Predictions of a model fitted to DFT for possibly hypothetical materials:

ordered In0.25Al0.75P (space group P-43m, cubic), substitutional Sn impurity at the In site by ML-HSE06 (remark: further charges may be stable) -> (0/-) defect level above the top of the valence band 2.49 eV
Cs5AgSb2 (space group R-3m, rhombohedral) by ML-r²SCAN+rVV10 -> K0 13.7 GPa
Ba0.5Pb0.5Zr0.25Ti0.75O3/PbTiO3 interface, pseudomorphic on SrTi0.75Ge0.25O3(001) by an ML model of a dielectric-dependent hybrid with spin–orbit coupling (remark: this method failed a lab check) -> conduction band offset ΔEc (positive if lower in Ba0.5Pb0.5Zr0.25Ti0.75O3) 0.14 eV
bilayer NbFeTe2 by ML-r²SCAN+rVV10 (remark: this method failed a lab check) -> work of separation W_sep 0.356 J/m^2
Im-3m Na (100)/P63/mmc NiSb (0001) by ML-r²SCAN+rVV10 (remark: this method failed a lab check) -> W_sep 1.55 J/m^2
Ti2AlFe2Co (space group P4/mmm) by ML-r2SCAN -> plasma energy 2.81 eV
ordered ZnSn0.5Si0.5P2 (space group I-4, tetragonal), (110) surface by ML-r²SCAN+rVV10 -> surface energy γ 1.07 J/m^2
Y2AlSn2 (space group Immm, orthorhombic) by ML-PBEsol -> modulus of elasticity in shear 40.1 GPa
InBP2 (space group P-4m2, tetragonal), P interstitial by ML-r²SCAN with HSE06 band edges (remark: further charges may be stable) -> (0/-) defect level above the top of the valence band 0.65 eV
TlInIrI3 (space group P21/m, monoclinic) by ML-r2SCAN -> electronic dielectric permittivity εel (r2SCAN meta-GGA) 7.28
Gd3GaN (space group Pm-3m, cubic), (111) surface by ML-r2SCAN -> surface energy γ 1.30 J/m^2
Cd (0001) on top of BeO (10−10) by ML-r²SCAN+rVV10 (remark: this method failed a lab check) -> W_sep 0.41 J/m^2